Estimates, from a fitted model

For each compound: ML-estimated highest optical phonon frequency [THz]; ML-estimated coefficient of linear thermal expansion [10⁻⁶/K]; ML-estimated enthalpy of formation from the elements [eV/atom]
Cl12 Cu1 Sc7, 10.4 21.6 -2.06
Bi1 Cl18 K1 Rb2 Se3, 10.6 35.7 -0.95
Ba2 Nb2 O7, 25.7 12.2 -3.18
MnAl1.9Ga0.1O4, 23.5 6.4 -3.08
monoclinic I1 Li1 O6 Sr2 (space group P21/c), 22.1 18.4 -2.12
Ho1 N1 S1, 24.3 11.0 -1.68
Co1 O7 Sb3, 23.3 9.4 -1.50
CCl0.9I0.1N, 67.7 30.0 0.36
Y0.95Yb0.05H1.92, 34.8 14.0 -0.77
Br8 Na5 Ru1, 7.04 32.8 -1.41
SbTl(PSe3)2, 13.8 17.2 -0.25
As2 B1 Na3, 28.9 27.6 -0.35
Li0.81TaS0.013O0.117, 16.3 13.1 -0.22
KGaW2O8, 29.9 12.9 -2.23
F3 I2 V1, 18.0 26.9 -1.85
Tb4CoSe7, 7.01 11.5 -1.77
C2 N8 Sr3 Ti2 Zn1, 54.8 12.1 -1.04
Cl9 Cr2 K3, 10.7 32.7 -1.80
Cu1 Rb1 S5, 14.9 25.2 -0.44
NaTcO4·3H2O, 76.4 32.9 -1.23
orthorhombic C4 S4 Te1 (space group P212121), 44.7 22.9 0.36
I1 Mn1 Te2, 5.90 17.6 -0.36
Ba3 Lu1 Rb1 Se14 Y6, 6.87 13.2 -2.17
Cd1 Li4 P2, 12.9 18.9 -0.66
Cl6 In1 Li1 Rb2, 9.59 34.3 -1.95
Ba2Fe0.2Ni0.8Te0.91O6, 22.4 12.0 -2.27
O7 Ta4, 21.8 4.8 -2.75
Au3 Br6 Cs3 Fe2 I12, 6.77 31.5 -0.66
Au1 F6 Sb1, 19.6 26.1 -1.87
Ba1 Cr2 Se4, 8.27 11.5 -1.17
Ru0.8Os0.2, 7.51 6.0 0.00
orthorhombic Li2 Na1 Sb1 (space group Cmmm), 9.81 28.5 -0.65